Ca5La6Ga2Sn2Rh4 [P3m1, trigonal] / ML-r²SCAN / interband ε2 at 1 eV 27
NdIr2B2 [Fddd, orthorhombic] / ML-r²SCAN / interband ε2 at 1 eV 16